Rough figures, taken from calculations and perturbed at random

monoclinic HfO2 (P21/c), Ca on Hf's site next to Ta on Hf's site by approximate HSE06 (remark: the host may rearrange around Ca_Hf–Ta_Hf(+1); the host may rearrange around Ca_Hf(0)) => binding energy with the Fermi level at the host's own trapped hole's level 0.03 eV